According to ML-r2SCAN with HSE06 band edges, a K_{Ba} center in BaSr2MgSi2O8 (P-3m1) (in the growth that favours it most) (remark: further charges may be stable) has an E_form (EF at midgap) of -0.98 eV.
At the ML-r2SCAN+rVV10 with HSE06 band edges level, tetragonal TeO2(110) covered by tetragonal Zr3GeO8(001) shows a valence band lineup (film measured from the substrate) of -1.55 eV.
At the ML-r2SCAN+rVV10 level, the (11-1) surface of NaAsBr4 (P2/c) shows an IP of 6.70 eV.
At the ML-r2SCAN+U level, Cu2P2O7 (P6_3/m) shows a K0 of 77 GPa.
At the ML-r2SCAN+U level, the yttrium copper oxide Y3Cu3O8 (Cmc2_1) shows a formation energy per atom of -2.41 eV atom⁻¹.
At the ML-r2SCAN+rVV10 level, Cs4CuP2I12 (C2/m) shows an average electron effective mass of 0.96 m_0.
According to ML-r2SCAN, TeSN4 (Ima2) has an average electron effective mass of 1.33 m_0.
According to ML-HSE06+SOC, the Ga0.5In0.5As–AlSb heterointerface, pseudomorphic on InP(110) (remark: this method failed a lab check) has a conduction band lineup (second layer measured from the first layer) of 0.74 eV.
At the ML model of a learned potential level, a-Se-Ge-Si (27 at.% Ge and 6 at.% Si, balance Se) shows a mass per unit volume of 3.76 g cm⁻³.
According to ML-HSE06+SOC, the CdTe–Hg0.375Cd0.625Se0.5625Te0.4375 heterointerface, pseudomorphic on CdS0.375Te0.625(110) (remark: this method failed a lab check) has a conduction band lineup (second layer measured from the first layer) of -0.94 eV.
According to ML-r2SCAN, a-Ga-Se-Te-S (23 at.% Se, 17 at.% Te and 15 at.% S, balance Ga) (remark: a learned potential made the glass) has a static relative permittivity εr of 13.0.
At the ML-r2SCAN+rVV10 level, amorphous Si26In25Se49 (remark: a learned potential made the glass) shows a modulus of elasticity in tension of 29.9 GPa.
At the ML-r2SCAN+rVV10 level, R-3m PdCoO2(01-12) on R-3c Al2O3(0001) (remark: this method failed a lab check) shows an ideal work of separation (W_sep) of 1.18 J/m^2.
At the ML-r2SCAN+rVV10 level, a cubic LaRh2(111)/cubic BaSnO3(110) junction, fit 4 (remark: this method failed a lab check) shows an ideal work of separation (W_sep) of 2.63 J/m^2.
At the ML-r2SCAN+rVV10 level, Cs3MnBr5 (I4/mcm) shows a formation energy per atom of -1.83 eV atom⁻¹.
At the ML model of a dielectric-dependent hybrid+SOC level, the SrTiO3–Bi0.5La0.5GaO3 heterointerface, pseudomorphic on LaGaO3(001) (remark: this method failed a lab check) shows a valence band lineup (first layer measured from the second layer) of -0.43 eV.
At the ML-r2SCAN+rVV10 with HSE06 band edges level, tetragonal InGaAs2(100) [zincblende (110)] covered by rhombohedral CdCl2(0001) shows a valence band lineup (film measured from the substrate) of -3.88 eV.
At the ML-r2SCAN level, LuCu6Nb7O22 (C2) (temperature: 300) shows a r2SCAN-BTE orientationally averaged lattice thermal conductivity at 300 K in the isotopically pure limit of 1.28 W m⁻¹ K⁻¹.
At the ML-r2SCAN+U level, Ni16BiSc7W8O48 (P-1) shows a G-modulus of 80 GPa.
According to ML-r2SCAN+rVV10, the (0001) surface of Te4O9 (R-3) has an IP of 6.96 eV.
According to ML-HSE06, a V_{O} center in tetragonal Zn2TiO4 (remark: further charges may be stable) has a (+/0) CTL above the VBM of 3.08 eV.
At the ML-r2SCAN+rVV10 with HSE06 band edges level, In(101) in contact with Y2Si2O7(110) shows an electron injection barrier of 2.24 eV.
According to ML-r2SCAN+rVV10 with HSE06 band edges, fcc Cu(100) on cubic KBr(110) (remark: this method failed a lab check) has an electron injection barrier of 1.97 eV.
At the ML-r2SCAN level, a-Te-Ge-S (38 at.% Ge and 22 at.% S, balance Te) (remark: a learned potential made the glass) shows a static relative permittivity εr of 19.1.
According to an ML model of a dielectric-dependent hybrid+SOC, the LaScO3–BaTiO3 heterointerface, pseudomorphic on CaZr0.75Ti0.25O3(001) (remark: this method failed a lab check) has a conduction band lineup (second layer measured from the first layer) of -2.79 eV.
According to ML-r2SCAN, without spin-orbit coupling, over all directions, the cesium chloride CsCl3 (Pnma) has an average electron effective mass of 10.3 m_0.
According to ML-r2SCAN, Na2GeSi3O9 (P6_3/m) has an average electron effective mass of 0.50 m_0.
According to ML-PBEsol, the Hf-Ru-Bi compound HfRuBi (F-43m) has a predicted band gap of 0.00 eV.
At the ML-HSE06+SOC level, In0.6875Al0.3125As/GaAs0.9375Sb0.0625 on In0.375Al0.625As(001) (remark: this method failed a lab check) shows a conduction band lineup (second layer measured from the first layer) of -0.04 eV.
At the ML-r2SCAN+rVV10 level, GaSe monolayer/Rh(110) shows an energy per unit area to separate the interface into unrelaxed slabs of 1.29 J/m^2.
At the ML-r2SCAN level, the (100) surface of Cu7In (Fm-3m) shows a surface energy of 1.40 J/m^2.
At the ML-r2SCAN+rVV10 with HSE06 band edges level, trigonal CaIr2P2(0001) covered by rhombohedral KYS2(0001) shows a valence band lineup (film measured from the substrate) of -0.24 eV.